Task: estimate the ML-HSE06 + spin-orbit coupling result for In0.9375Ga0.0625As/In0.0625Al0.875Ga0.0625Sb on GaSb(001) (remark: this method failed a lab check).
Answer: electron barrier from the first layer into the second 1.41 eV

Q: What does ML-HSE06 + spin-orbit coupling give for the AlSb/In0.25Ga0.75As0.0625Sb0.9375 interface, (001) orientation, at the in-plane lattice constant of In0.1875Ga0.8125Sb (remark: this method failed a lab check)?
A: The electron barrier from the first layer into the second is -0.73 eV.

Task: estimate the ML-HSE06 + spin-orbit coupling result for Al0.25Ga0.75As0.6875P0.3125/Al0.1875Ga0.8125As on AlAs0.5625P0.4375(001) (remark: this method failed a lab check).
Answer: electron barrier from the first layer into the second -0.12 eV

Q: What does ML-HSE06 + spin-orbit coupling give for the MgS0.4375Se0.4375Te0.125/ZnMgSe (18.75% Zn) interface, (001) orientation, at the in-plane lattice constant of InAs0.6875Sb0.3125 (remark: this method failed a lab check)?
A: The electron barrier from the first layer into the second is -0.19 eV.

Task: estimate the ML-HSE06 + spin-orbit coupling result for the In0.4375Al0.25Ga0.3125P/AlGaP (25% Al) interface, (001) orientation, at the in-plane lattice constant of GaAs (remark: this method failed a lab check).
Answer: electron barrier from the first layer into the second -0.26 eV

Q: What does ML-HSE06 + spin-orbit coupling give for the In0.4375Al0.1875Ga0.375As0.5Sb0.5/Hg0.375Zn0.625S0.5Te0.5 interface, (001) orientation, at the in-plane lattice constant of ZnTe (remark: this method failed a lab check)?
A: The electron barrier from the first layer into the second is -0.12 eV.

Q: What does ML-HSE06 + spin-orbit coupling give for the GaPSb (62.5% Sb)/InAsP (50% P) interface, (001) orientation, at the in-plane lattice constant of GaAs (remark: this method failed a lab check)?
A: The electron barrier from the first layer into the second is -0.62 eV.

Q: What does ML-HSE06 + spin-orbit coupling give for the In0.375Ga0.625As0.6875Sb0.3125/CdSTe (18.75% Te) interface, (001) orientation, at the in-plane lattice constant of InP (remark: this method failed a lab check)?
A: The electron barrier from the first layer into the second is -0.08 eV.

Q: What does ML-HSE06 + spin-orbit coupling give for the Si0.625Ge0.3125Sn0.0625/In0.0625Al0.125Ga0.8125P0.875Sb0.125 interface, (001) orientation, at the in-plane lattice constant of Si0.25Ge0.75 (remark: this method failed a lab check)?
A: The electron barrier from the first layer into the second is 0.32 eV.

Q: What does ML-HSE06 + spin-orbit coupling give for the InAsP (50% P)/In0.75Al0.25As0.3125P0.6875 interface, (001) orientation, at the in-plane lattice constant of GaAs0.3125Sb0.6875 (remark: this method failed a lab check)?
A: The electron barrier from the first layer into the second is 0.40 eV.

Q: What does ML-HSE06 + spin-orbit coupling give for the In0.3125Al0.625Ga0.0625P/AlAs interface, (001) orientation, at the in-plane lattice constant of GaAs0.75P0.25 (remark: this method failed a lab check)?
A: The electron barrier from the first layer into the second is 0.04 eV.

Q: What does ML-HSE06 + spin-orbit coupling give for the In0.6875Ga0.3125As0.875Sb0.125/InGaAs (37.5% In) interface, (001) orientation, at the in-plane lattice constant of InAs (remark: this method failed a lab check)?
A: The electron barrier from the first layer into the second is 0.05 eV.

Task: estimate the ML-HSE06 + spin-orbit coupling result for the AlGaSb (18.75% Al)/In0.6875Al0.125Ga0.1875As interface, (001) orientation, at the in-plane lattice constant of Zn0.125Cd0.875Se (remark: this method failed a lab check).
Answer: electron barrier from the first layer into the second -0.92 eV

Q: What does ML-HSE06 + spin-orbit coupling give for the SiGe (78.125% Ge)/SiGe (90.625% Ge) interface, (001) orientation, at the in-plane lattice constant of Si0.25Ge0.75 (remark: this method failed a lab check)?
A: The electron barrier from the first layer into the second is 0.02 eV.

Q: What does ML-HSE06 + spin-orbit coupling give for In0.125Al0.5Ga0.375As/Al0.375Ga0.625P on GaAs(001) (remark: this method failed a lab check)?
A: The electron barrier from the first layer into the second is -0.37 eV.

Q: What does ML-HSE06 + spin-orbit coupling give for the AlAs/InAlAs (81.25% In) interface, (001) orientation, at the in-plane lattice constant of GaSb (remark: this method failed a lab check)?
A: The electron barrier from the first layer into the second is -0.54 eV.

Q: What does ML-HSE06 + spin-orbit coupling give for the Al0.9375Ga0.0625As0.625Sb0.375/In0.25Al0.25Ga0.5Sb interface, (110) orientation, at the in-plane lattice constant of Ge (remark: this method failed a lab check)?
A: The electron barrier from the first layer into the second is -0.03 eV.

Task: estimate the ML-HSE06 + spin-orbit coupling result for the Zn0.375Cd0.625S0.4375Te0.5625/Hg0.0625Cd0.75Mg0.1875Se interface, (001) orientation, at the in-plane lattice constant of GaSb (remark: this method failed a lab check).
Answer: electron barrier from the first layer into the second -0.39 eV

Q: What does ML-HSE06 + spin-orbit coupling give for the InGaAs (43.75% In)/GaAsSb (87.5% Sb) interface, (001) orientation, at the in-plane lattice constant of InP (remark: this method failed a lab check)?
A: The electron barrier from the first layer into the second is 0.75 eV.

Q: What does ML-HSE06 + spin-orbit coupling give for the In0.1875Al0.125Ga0.6875As0.625P0.375/AlAsP (50% P) interface, (001) orientation, at the in-plane lattice constant of GaAs0.3125P0.6875 (remark: this method failed a lab check)?
A: The electron barrier from the first layer into the second is -0.43 eV.

Task: estimate the ML-HSE06 + spin-orbit coupling result for the Al0.6875Ga0.3125P0.25Sb0.75/In0.8125Al0.1875As0.9375P0.0625 interface, (001) orientation, at the in-plane lattice constant of InP (remark: this method failed a lab check).
Answer: electron barrier from the first layer into the second -0.81 eV

Task: estimate the ML-HSE06 + spin-orbit coupling result for the MgSeTe (25% Te)/AlGaSb (62.5% Al) interface, (001) orientation, at the in-plane lattice constant of InAs (remark: this method failed a lab check).
Answer: electron barrier from the first layer into the second 0.20 eV

Task: estimate the ML-HSE06 + spin-orbit coupling result for the In0.125Al0.375Ga0.5As0.625P0.375/AlAs interface, (110) orientation, at the in-plane lattice constant of GaAs (remark: this method failed a lab check).
Answer: electron barrier from the first layer into the second -0.22 eV

Q: What does ML-HSE06 + spin-orbit coupling give for the GaAsSb (62.5% Sb)/CdSSe (87.5% Se) interface, (110) orientation, at the in-plane lattice constant of InP (remark: this method failed a lab check)?
A: The electron barrier from the first layer into the second is -0.57 eV.